README: all listed values are machine-learned estimates of what the stated method would give and should not be cited as calculations or measurements. Some random noise has been added.

When SiGe with Na on the Si sublattice sitting right next to Cr at an interstitial site is treated with ML-HSE06, the neutral-state binding energy is 1.9 eV.
The interface segregation energy (referenced to the dopant inside the semiconductor, negative if the best interface site attracts it) obtained with ML-r2SCAN for a substitutional Sn atom at the Si(111) face beneath a layer of Hf3Si2 (remark: an idealized interface) is 0.0 eV.
Evaluating the binding energy (neutral pair relative to its separate neutral parts, positive if bound) for Br substituting for O and the Au_In substitutional defect in adjacent positions in the bixbyite In2O3 lattice with ML-HSE06 gives 2.0 eV.
Here the interfacial work of separation (both surfaces relaxed, impurity retained by the one that binds it more strongly) for the Nb(110)/V2C(111) (ζ-Fe2N structure) interface after the addition of 6.7e14 atoms/cm² of H (remark: not checked against measurements) is given by ML-r2SCAN as 3.4 J/m².
In the case of a layer of Re(0001) on a substrate of tungsten carbide-type MoC(10-10) with 3/4 ML of Zr sandwiched between them (remark: not checked against measurements), the work of separation (relaxed separated slabs minus the joined interface, per unit area, with the impurity on its preferred side) from ML-r2SCAN is 4.5 J/m2.
ML-r2SCAN+rVV10 puts the relaxed work of adhesion for Au(111) on Nb-ended NbB2(0001) (aluminium diboride structure) with 6.0 Si atoms per square nanometre between them (remark: this method has passed no lab check, and failed one on pairs that react) at 2.86 J/m2.
What does ML-HSE06 give for the defect binding energy (pair and separate parts all uncharged, positive means bound) of substitutional Cl on the Si site next to Ru on a host lattice site in Si? about 2.0 eV.
ML-HSE06 puts the neutral binding energy (referenced to the two isolated neutral defects, positive if pairing is favoured) for an extra Li atom between lattice sites immediately neighbouring a single Au interstitial in SiGe (F-43m) at 1.24 eV.
We report the ML-r2SCAN segregation energy (dopant energy at the best interface site minus that inside the semiconductor) for an extra F atom between lattice sites at the plane of contact between CoSi2 and Ge(110) (remark: an idealized interface) as about -0.2 eV.
Result for a pair of adjacent defects in SiGe, ordered as zinc blende (the real alloy is random) comprising Se on the Si sublattice and the F-on-Si substitution, ML-HSE06 level, neutral-state binding energy: about 1.5 eV.
Note that the ML-r2SCAN segregation energy (minimum dopant energy over interface sites minus its energy within the semiconductor) for a single P atom replacing Si at an interface site in the EuSi2/Si(001) stack (remark: an idealized interface) is about -1.8 eV.
What does ML-r2SCAN+rVV10 give for the relaxed interfacial work of separation of Al-ended V2AlC(0001) (211 MAX structure) coated with Al3Sc(111), with an amount of F equivalent to 1/2 ML at the boundary (remark: this method has passed no lab check, and failed one on pairs that react)? 1.2 J/m².
At the ML-r2SCAN level, the best-site segregation energy for the CuAl2 (relaxed from COD 9012196)/Si(001) interface with an extra S atom between lattice sites (remark: an idealized interface) is -2.76 eV.
The predicted segregation energy (negative when the best interface site is more stable than a site inside the semiconductor) for Mo at an interstitial site where PtSi meets SiGe(110) (remark: an idealized interface), using ML-r2SCAN, is -1.9 eV.
